Estimates, from a fitted model

Columns: ML-estimated bandgap [eV]; ML-estimated bulk modulus B [gigapascals]; ML-estimated Debye temperature [K]; ML-estimated room-temperature thermal conductivity [W/(m K)]; ML-estimated linear thermal expansivity [10⁻⁶/K]
Sn2SiSe4: 1.57, 24.1, 175, 0.73, 15
SrNaBrO: 5.08, 42.8, 285, 2.39, 24
Ba3Si2Al6O16 [P-1, #2]: 6.34, 101, 504, 2.11, 9
Sr0.92Ba0.08Se: 3.77, 46.1, 254, 4.37, 15
Sc0.94LaIn0.06S3: 2.11, 80, 324, 1.49, 12
Rb2SiTe2Pd3Se4: 1.23, 22.9, 154, 0.83, 24
CsPdCl4: 1.81, 12.0, 127, 1.04, 35
CsSnCl1.4Br1.6: 2.21, 19.4, 148, 0.63, 26
NaAsPb0.85Y0.15O4: 3.85, 48.3, 295, 1.23, 18
Sm0.97Nd0.03N: 1.33, 158, 423, 4.50, 9
Ba2.92Se8Si2SnSr0.08: 2.12, 31.0, 187, 0.484, 15
Zn0.87In1.13O3 [Ia-3, #206]: 2.92, 178, 433, 10.5, 8
Cs2HgSe2Li4O2: 2.38, 32.7, 216, 0.95, 23
SrMoH2O5: 4.12, 45.9, 333, 1.81, 16
Zn0.95Co0.05Cr2O4 [Fd-3m, #227]: 3.00, 207, 579, 8.0, 6.2
Cs2SnI0.81Cl5.19: 3.18, 10.9, 126, 0.56, 39
BeCs2SiO4: 6.47, 64, 328, 1.77, 17
Sn0.73In0.27S: 1.22, 36.6, 218, 0.86, 15
CeTm0.92Er0.08S3: 1.33, 83, 281, 1.10, 12
AlRbS2 [R-3m, #166]: 4.43, 21.7, 210, 1.69, 23
GdNaSe3: 1.40, 33.6, 185, 1.10, 18
BiSCl0.9I0.1: 1.82, 29.8, 162, 0.80, 21
CsTmCdS3: 3.22, 30.3, 197, 1.08, 18
Cu3In3Zn2S8: 1.82, 68, 282, 3.37, 9
Ir6In9.6Ga22.4S21: 1.74, 71, 265, 2.14, 11
BiCsSeS: 1.11, 25.3, 153, 0.52, 23
Hf3SiO8: 6.11, 238, 476, 4.59, 5.6
Hg3Sn2K2O8: 2.70, 66, 223, 1.65, 14
Fe0.98Al0.02SnSe: 0.47, 67, 272, 2.68, 17
CaBa2O2F2: 5.79, 70, 320, 1.53, 17
Hg0.25Zn0.75AlAsS: 2.14, 73, 313, 2.57, 6.4
Li2Ga2SnS6: 3.13, 33.0, 283, 2.45, 11